At the ML-r²SCAN+rVV10 level, the (10-2) facet of ordered CsTe0.5Se1.5 [P21/c] shows an ionization energy of 4.5 eV.
According to ML-r2SCAN meta-GGA, the (10-1) facet of Hf2SiTe4PdO4 [P-1] has an ionization energy of 5.1 eV.